Estimated by a model fitted to DFT

ML-r2SCAN run on CdTe (F-43m), Sn migration by the vacancy mechanism, zinc-blende, on Cd's site, paired with a vacancy of Cd, charge 0 finished: energy barrier for diffusion (excluding formation) = 1.5 eV
estimated r2SCAN run on monoclinic ZrO2, +1 state of Co interstitial finished: kinetic barrier to long-range diffusion = 2.8 eV
ML-predicted r2SCAN run on orthorhombic NiSi, vacancy-mediated Na_Si (V_Si partner) finished: energy barrier for diffusion (excluding formation) = 2.12 eV
ML-estimated r2SCAN run on Ge (Fd-3m), Mn_Ge-V_Ge pair, q = +1, diamond-cubic finished: diffusion barrier = 1.01 eV
ML-estimated HSE06 run on HfO2, Cr on interstitial sites in the +1 charge state, polar orthorhombic finished: energy barrier for diffusion (excluding formation) = 2.72 eV
ML-estimated r2SCAN run on TiO2 (P42/mnm), I migration by the interstitial mechanism, rutile, charge -1 finished: migration barrier = 1.4 eV
ML-estimated r2SCAN run on GeO2 (P42/mnm), Pd in interstitial configuration carrying total charge +2, rutile finished: diffusion barrier = 0.95 eV
ML-predicted HSE06 run on ZnS, mobile interstitial W [+1], zinc-blende finished: energy barrier for diffusion (excluding formation) = 1.1 eV
estimated r2SCAN run on SiC (F-43m), Bi substituting C and migrating via a C vacancy carrying total charge +1, 3C finished: migration barrier = 6.55 eV
ML-r2SCAN run on HfSiO4 (I41/amd), interstitial Sb atoms [+5], zircon-type finished: migration enthalpy = 2.17 eV
estimated HSE06 run on Al2O3 (C2/m), interstitial Ge diffusion, θ-phase, charge +2 finished: kinetic barrier to long-range diffusion = 0.87 eV
estimated HSE06 run on Cu2O (Pn-3m), Ni_i with charge +2, cuprite finished: activation energy for migration = 0.74 eV
surrogate r2SCAN run on In2O3, interstitial H in charge state -1, bixbyite finished: migration enthalpy = 1.33 eV
ML-predicted r2SCAN run on Y2O3, As interstitial in the +1 charge state, bixbyite finished: activation energy for migration = 1.07 eV
surrogate r2SCAN run on cubic BN, -2 state of the Ge_B–V_B complex finished: migration enthalpy = 3.62 eV
surrogate r2SCAN run on β-Ga2O3, interstitial Ta atom in the +4 charge state finished: migration barrier = 1.36 eV
estimated HSE06 run on ZnSe (F-43m), migration of interstitial Ni, zinc-blende, charge +2 finished: migration barrier = 0.56 eV
surrogate HSE06 run on AlAs (F-43m), interstitial zirconium diffusion, zinc-blende, charge +2 finished: migration barrier = 1.93 eV
ML-estimated r2SCAN run on Y3Al5O12 (Ia-3d), migration of interstitial Cr, garnet, charge +2 finished: hopping barrier for long-range diffusion = 0.91 eV
ML-r2SCAN run on CaF2, S interstitial [-2], fluorite-type finished: migration barrier = 1.15 eV
ML-HSE06 run on C (Fd-3m), Ru_int in charge state +1, diamond-cubic finished: migration barrier = 2.11 eV
ML-r2SCAN run on BAs (F-43m), Zr on B moving with a neighbouring V_B with charge 0, zinc-blende finished: diffusion barrier = 3.9 eV
ML-predicted r2SCAN run on silicon, diffusing Ga interstitials carrying total charge -1 finished: migration barrier = 0.91 eV
ML-estimated r2SCAN run on Ni, Fe substituting Ni and migrating via a Ni vacancy, fcc finished: hopping barrier for long-range diffusion = 1.2 eV
surrogate HSE06 run on GaP (F-43m), Mo migration by the interstitial mechanism, zinc-blende, charge +2 finished: hopping barrier for long-range diffusion = 1.42 eV
ML-estimated r2SCAN run on BeO (P63mc), interstitial Ga carrying total charge +3, wurtzite finished: migration barrier = 1.5 eV
ML-r²SCAN run on β-Si₃N₄ (P6₃/m), vanadium interstitial migration, q = +1 finished: migration barrier = 0.63 eV
ML-estimated HSE06 run on zinc-blende GaAs, As-site P with an adjacent As vacancy in the -2 charge state finished: energy barrier for diffusion (excluding formation) = 2.81 eV
estimated r2SCAN run on ZnTe (F-43m), Te-site F with an adjacent Te vacancy [+2], zinc-blende finished: activation energy for migration = 1.81 eV
ML-r2SCAN run on MgO (Fm-3m), S in interstitial configuration in charge state -2, rock-salt finished: hopping barrier for long-range diffusion = 1.7 eV
ML-estimated r2SCAN run on wurtzite ZnO, Fe_Zn-V_Zn pair with charge -3 finished: migration barrier = 0.94 eV